These calculated values have been blurred a little, so none is exact

approximate HSE06 gives the Ta-C pair (Ta(Hf)–C(O)) in monoclinic hafnium oxide a binding energy (positive if they attract) (Fermi level at mid-gap) of 1.2 eV.

approximate HSE06 gives C on N's site next to C on N's site in wurtzite GaN (P63mc) a binding energy (positive if they attract) (C_N(-1) + C_N(0) → C_N–C_N(-1)) of 0.87 eV.